All values below are estimates from a machine-learned model of what the named method would give, not calculations or measurements. Some random noise has been added.

At the ML-estimated r²SCAN+rVV10 level, the relaxed separation work (lower of the values for leaving the impurity on the film or on the substrate) for the interface between platinum(111) and ceria(111) containing 3.4e14 atoms/cm² of S (remark: this method failed a lab check: a work of adhesion's change between two substrates) is 0.41 J/m2.
For the binding energy (positive if they attract) (between neutral defects) of a pair made of N replacing C and Sb replacing C in 4H-silicon carbide, ML-estimated hybrid DFT (HSE06) yields about 1.29 eV.
Our ML-estimated DFT (r2SCAN) estimate of the segregation energy per atom (most stable interface position minus a position inside the semiconductor) for a substitutional In atom located at the silicon(001)/a-Lu₀.₈Ti₀.₂O₁.₆ boundary (remark: an idealized interface; a learned potential made the glass) is -0.6 eV.
Within the ML-estimated DFT (r2SCAN) approximation, the minimum segregation energy (interface minus semiconductor interior, at the most favourable site) for the vanadium interstitial at the interface between vanadium digermanide and silicon(110) (remark: an idealized interface) takes the value -2.04 eV.
Checked the ML-estimated hybrid DFT (HSE06) binding energy (positive if they attract) (between neutral defects) for Ga on Si's site next to interstitial Zr in diamond cubic Si (Fd-3m) and got 2.0 eV.
The ML-estimated hybrid DFT (HSE06) binding energy (positive means attraction) for neutral defects for the Zr_Ge–N_Ge complex in zinc-blende SiGe (ordered alloy) is 2.12 eV.
What does ML-estimated hybrid DFT (HSE06) give for the complex binding energy (neutral pair from neutral constituents, positive if bound) of the Cr_{Si}-Sc_{i} complex in diamond cubic Si? 2.2 eV.
This section concerns the Te_C–Sr_Si center in 4H-SiC (P6₃mc, #186), whose binding energy of the complex (energy released on pairing) for neutral pair from neutral constituents in ML-estimated hybrid DFT (HSE06) is about 3.3 eV.
ML-estimated hybrid DFT (HSE06) vacancy-dopant cluster binding energy (amount by which the neutral cluster lies below all its isolated neutral parts) for a complex of one vacancy and one Zn and three Bi on adjoining lattice sites in Ge: 6.2 eV.
System: substitutional Mg sitting between the rhenium monosilicide film and the SiGe(001) surface (remark: an idealized interface); functional: ML-estimated DFT (r2SCAN); interfacial dopant segregation energy: about -2.2 eV.
Result for the Zr–Sc complex (Zr_i–Sc_i) in diamond cubic silicon (Fd-3m), ML-estimated hybrid DFT (HSE06) level, binding energy (positive if they attract) (between neutral defects): 1.3 eV.
If ML-estimated hybrid DFT (HSE06) is used for a vanadium interstitial defect next to Ga-site Na in 3C-gallium(III) phosphide, the resulting binding energy (positive if they attract) (between neutral defects) is 3.03 eV.
The predicted binding energy (positive if they attract) (between neutral defects) for the Zn_Si-Bi_Si complex in zinc-blende SiGe (ordered mixed crystal), using ML-estimated hybrid DFT (HSE06), is 1.44 eV.
